Machine-learning estimates, not calculations

## Fm-3m DyH2(111) on Pm-3n W(111)
ML-estimated r2SCAN+rVV10 results
W_sep: 3.25 J m⁻²